Values estimated by a neural network for materials that may not exist:

VOI2 (Cmc21), at 300 K by ML-r²SCAN+rVV10 → lattice thermal conductivity κl in the absence of isotopic disorder 5.4 W m⁻¹ K⁻¹
CdZnSi2P4 (I-4), In on Cd's site by ML-r²SCAN with HSE06 band edges (remark: further charges may be stable) → (0/+1) CTL above the VBM 2.08 eV
Ba2YGaTe5 (No. 36), Cr(Ga) defect by ML-hybrid DFT (HSE06) (remark: further charges may be stable) → (-1/0) CTL above the VBM 0.61 eV
BiScO3–BaxPb1−xTiO3 (x = 0.5) heterointerface on a (001) SrTiO3 substrate by an ML model of a dielectric-dependent hybrid with spin–orbit coupling (remark: this method failed a lab check) → conduction-band offset (second layer minus the first layer) -1.09 eV
I-42d MgGeP2(001) on R-3m CaGa2As2(11-20) by ML-r²SCAN+rVV10 with HSE06 band edges → valence-band offset (film minus the substrate) -1.45 eV
Na3Li2AtO6 (No. 12) by ML-DFT (r2SCAN) → estimated E_gap 1.79 eV
monolayer BiOBr on VTe2 by ML-r²SCAN+rVV10 → ideal work of separation (unrelaxed) 0.23 J/m^2
KTi33Zn2Ni27Pt16 (No. 160) by ML-DFT (r2SCAN) → E_form -0.66 eV per atom